Calculated results with some random noise added

alpha-Al2O3 (R-3c), C on Al's site next to Si on Al's site
functional: approximate HSE06 hybrid DFT
remark: C_Al–Si_Al(-2) has rearranged away from the named sites; the host may rearrange around C_Al–Si_Al(-2)
double acceptor level (-/2-) above E<sub>v</sub>: 5.6 eV

AlLaO<sub>3</sub> (R-3c), Zr<sub>i</sub> diffusion, rhombohedral, charge state +2, unpaired electrons: 2
functional: approximate r2SCAN meta-GGA
remark: In HSE06 the form with 0 unpaired electrons is 0.20 eV lower, and its own barrier is 2.22 eV
E<sub>mig</sub> for 3D diffusion: 1.82 eV

ferroelectric orthorhombic HfO<sub>2</sub>, carbon-tantalum pair (C<sub>O</sub>–Ta<sub>Hf</sub>)
functional: approximate HSE06 hybrid DFT
remark: the host may rearrange around C_O–Ta_Hf(+5); the host may rearrange around C_O(+4)
pairing energy ((C<sub>O</sub>-Ta<sub>Hf</sub>)<sup>•••••</sup> from C<sub>O</sub><sup>••••</sup> + Ta<sub>Hf</sub><sup>•</sup>, energy released on pairing): 0.21 eV

ordered Hf<sub>0.5</sub>Zr<sub>0.5</sub>O<sub>2</sub> (Pc), fluorine-magnesium pair (F<sub>O</sub>–Mg<sub>Hf</sub>), chemically ordered alloy
functional: approximate HSE06 hybrid DFT
pairing energy (Fermi energy at the conduction band edge, energy released on pairing): 0.49 eV

BAs (F-43m), Co<sub>i</sub> diffusion, zinc-blende, charge state 0, unpaired electrons: 1
functional: approximate r2SCAN meta-GGA
E<sub>mig</sub> for 3D diffusion: 1.67 eV

beta-Ga<sub>2</sub>O<sub>3</sub> (C2/m), beryllium-nitrogen pair (Be<sub>Ga</sub>–N<sub>O</sub>)
functional: approximate HSE06 hybrid DFT
remark: Be_Ga–N_O(+2) has rearranged away from the named sites; the host may rearrange around Be_Ga–N_O(+2)
pairing energy ((Be<sub>Ga</sub>-N<sub>O</sub>)<sup>••</sup> from Be<sub>Ga</sub><sup>×</sup> + N<sub>O</sub><sup>••</sup>, energy released on pairing): 1.68 eV

SnO (P4/nmm), Na<sub>i</sub> diffusion, tetragonal, charge state +1
functional: approximate r2SCAN meta-GGA
migration barrier within the (0 0 1) plane: 0.79 eV

4H-SiC, magnesium-vacancy pair (Mg<sub>Si</sub>–V<sub>Si</sub>)
functional: approximate HSE06 hybrid DFT
remark: Mg_Si–v_Si(-3) can rearrange into a lower defect; Mg_Si–v_Si can rearrange into a lower defect; v_Si can rearrange into a lower defect
pairing energy ((Mg<sub>Si</sub>-V<sub>Si</sub>)′′′ from Mg<sub>Si</sub>′′ + V<sub>Si</sub>′, energy released on pairing): -1.02 eV

AlN (P6<sub>3</sub>mc), H<sub>i</sub> diffusion, wurtzite, charge state +1
functional: approximate r2SCAN meta-GGA
migration barrier within the (0 0 1) plane: 1.08 eV

WSe<sub>2</sub> (P6<sub>3</sub>/mmc), Cu<sub>i</sub> diffusion, bulk 2H, charge state +1
functional: approximate r2SCAN meta-GGA
migration barrier within the (0 0 1) plane: 0.83 eV

hexagonal GaN, carbon-vacancy pair (C<sub>Ga</sub>–V<sub>Ga</sub>)
functional: approximate HSE06 hybrid DFT
pairing energy ((C<sub>Ga</sub>-V<sub>Ga</sub>)<sup>×</sup> from C<sub>Ga</sub><sup>•</sup> + V<sub>Ga</sub>′, energy released on pairing): 1.48 eV

hafnon (HfSiO<sub>4</sub>), boron-hydrogen pair (B<sub>Si</sub>–H<sub>i</sub>)
functional: approximate HSE06 hybrid DFT
transition level (0/2-) above E<sub>v</sub>: 5.74 eV

Si<sub>2</sub>N<sub>2</sub>O (Cmc2<sub>1</sub>), carbon-vacancy pair (C<sub>N</sub>–V<sub>N</sub>)
functional: approximate HSE06 hybrid DFT
remark: C_N–v_N can rearrange into a lower defect; v_N(0) can rearrange into a lower defect; v_N can rearrange into a lower defect
pairing energy ((C<sub>N</sub>-V<sub>N</sub>)′ from C<sub>N</sub>′ + V<sub>N</sub><sup>×</sup>, energy released on pairing): 0.73 eV

anatase (TiO<sub>2</sub>), fluorine-magnesium pair (F<sub>O</sub>–Mg<sub>Ti</sub>)
functional: approximate HSE06 hybrid DFT
remark: the host may rearrange around F_O–Mg_Ti(+1)
transition level (+/-) above E<sub>v</sub>: 0.68 eV

Y2O3 (Ia-3), Cl migration by the interstitial mechanism, bixbyite, charge -1
functional: approximate r2SCAN meta-GGA
E<sub>mig</sub> for 3D diffusion: 2.26 eV

diamond cubic Si (Fd-3m), Ga on Si's site next to interstitial Ni
functional: approximate HSE06 hybrid DFT
pairing energy ((Ga<sub>Si</sub>-Ni<sub>i</sub>)<sup>×</sup> from Ga<sub>Si</sub>′ + Ni<sub>i</sub><sup>×</sup> + h⁺, energy released on pairing): -0.04 eV

zincite (ZnO), indium-hydrogen pair (In<sub>Zn</sub>–H<sub>i</sub>)
functional: approximate HSE06 hybrid DFT
pairing energy (Fermi energy at the valence band edge, energy released on pairing): -0.85 eV

ZnSe (F-43m), lithium–vacancy pair moving on the zinc sublattice, zinc-blende, charge state -3
functional: approximate r2SCAN meta-GGA
remark: The guest and the vacancy have formal charges of one sign, so they may repel, and be kept together only by the definition
E<sub>mig</sub> for 3D diffusion: 1.36 eV

zinc-blende InP, carbon-sulfur pair (C<sub>P</sub>–S<sub>P</sub>)
functional: approximate HSE06 hybrid DFT
pairing energy ((C<sub>P</sub>-S<sub>P</sub>)<sup>×</sup> from C<sub>P</sub>′ + S<sub>P</sub><sup>•</sup>, energy released on pairing): 0.3 eV

tetragonal TiSrO<sub>3</sub> (I4/mcm), hydrogen-hydrogen pair (H<sub>i</sub>–H<sub>i</sub>)
functional: approximate HSE06 hybrid DFT
remark: sensitive to the host's soft mode; the perfect host can distort, which the reference lacks; at or just beyond a band edge in HSE06
transition level (2+/0) below E<sub>c</sub>: -0.59 eV

monoclinic ZrO2 (P21/c), Ta on Zr's site next to Y on Zr's site
functional: approximate HSE06 hybrid DFT
acceptor ionization energy (0/-): 5.19 eV

ZB GaAs, copper-selenium pair (Cu<sub>Ga</sub>–Se<sub>As</sub>)
functional: approximate HSE06 hybrid DFT
pairing energy (Fermi energy at the conduction band edge, energy released on pairing): 1.41 eV

GeO<sub>2</sub> (P4<sub>2</sub>/mnm), Pt<sub>i</sub> diffusion, rutile, charge state +2
functional: approximate HSE06 hybrid DFT
migration energy along [0 0 1]: 1.52 eV

C (Fd-3m), As on C's site next to a vacancy of C
functional: approximate HSE06 hybrid DFT
pairing energy ((As<sub>C</sub>-V<sub>C</sub>)<sup>•</sup> from As<sub>C</sub><sup>•</sup> + V<sub>C</sub><sup>×</sup>, energy released on pairing): 5.54 eV

zinc-blende GaP (F-43m), O on P's site next to Te on P's site
functional: approximate HSE06 hybrid DFT
remark: the host may rearrange around O_P–Te_P(0)
pairing energy (neutral defects, energy released on pairing): 1.91 eV

hexagonal La<sub>2</sub>O<sub>3</sub>, hafnium-nitrogen pair (Hf<sub>La</sub>–N<sub>O</sub>)
functional: approximate HSE06 hybrid DFT
remark: a level of Hf_La–N_O(-1) may be missing; a level of Hf_La(0) may be missing
pairing energy ((Hf<sub>La</sub>-N<sub>O</sub>)′ from Hf<sub>La</sub><sup>×</sup> + N<sub>O</sub>′, energy released on pairing): 0.25 eV

quartz (SiO<sub>2</sub>) (P3<sub>2</sub>21), sulfur-oxygen pair (S<sub>O</sub>–O<sub>i</sub>)
functional: approximate HSE06 hybrid DFT
remark: S_O–O_i(+2) has rearranged away from the named sites; the host may rearrange around S_O–O_i(+2)
double donor level (2+/+) above E<sub>v</sub>: 0.49 eV

bixbyite In<sub>2</sub>O<sub>3</sub> (Ia-3), germanium-hydrogen pair (Ge<sub>In</sub>–H<sub>i</sub>)
functional: approximate HSE06 hybrid DFT
pairing energy (neutral defects, energy released on pairing): -0.18 eV

TiSi<sub>2</sub> (Fddd), silver–vacancy pair moving on the titanium sublattice, C54
functional: approximate r2SCAN meta-GGA
migration energy along [0 1 1]: 4.26 eV

periclase (MgO), oxygen monovacancy
functional: approximate HSE06 hybrid DFT
donor level (+/0) above E<sub>v</sub>: 3.58 eV

C-type Sc<sub>2</sub>O<sub>3</sub>, substitutional nitrogen on the oxygen site
functional: approximate HSE06 hybrid DFT
acceptor ionization energy (0/-): 1.99 eV